Estimates, from a fitted model

Columns: ML-estimated volume per atom [Å³]; ML-estimated formation enthalpy [eV atom⁻¹]; ML-estimated bulk modulus K [GPa]; ML-estimated hardness [GPa]; ML-estimated thermal conductivity k [W/(m K)]
KB<sub>2</sub>NbO<sub>6</sub>, 12.9 -2.7 47 6.3 3.27
KMg<sub>3</sub>H<sub>8</sub>I<sub>7</sub>O<sub>4</sub>, 23 -1.2 14 1.0 1.05
TlLaO2, 19.1 -2.5 64 2.7 1.80
NiCu<sub>2</sub>O<sub>4</sub>, 9.9 -0.80 140 6.4 4.53
C<sub>8</sub>H<sub>5</sub>CoS<sub>5</sub>, 14.4 0.09 14 2.3 2.74
HoAl<sub>3</sub>(BSe<sub>3</sub>)<sub>4</sub>, 23 -0.77 35 3.4 1.38
CsBH5BrO5F4, 13.2 -1.4 12 1.3 0.71
AlBiS<sub>3</sub>, 23 -0.80 38 1.9 0.95
AgH2C10O4F12, 12.2 -1.1 10 1.8 1.37
HfPH<sub>5</sub>C<sub>2</sub>O<sub>3</sub>, 11.3 -1.1 23 2.5 1.95
Ba<sub>2</sub>La(BO<sub>3</sub>)<sub>2</sub>Cl, 16.4 -3.2 68 4.4 1.83
Mn2Sb5Pb5Cl, 29 -0.22 41 1.3 1.98
Cs<sub>2</sub>Cr<sub>2</sub>P<sub>2</sub>O<sub>7</sub>, 16.8 -2.4 46 6.0 2.02
AsB<sub>2</sub>Te<sub>2</sub>, 20 0.00 37 5.5 12.5
CsSrI<sub>3</sub>, 48 -1.9 13 0.37 0.56
NaLu(MoO<sub>4</sub>)<sub>2</sub>, 13.0 -2.5 90 4.2 2.81